# Estimates from a network trained on simulations for materials that may not exist

| Compound | Space group | Method | Formation energy [eV per atom] |
|---|---|---|---|
| PuIn7 | Fm-3m | ML-r²SCAN | -0.20 |
| SrLaMgO₄ | I4mm | ML-r²SCAN+U | -3.02 |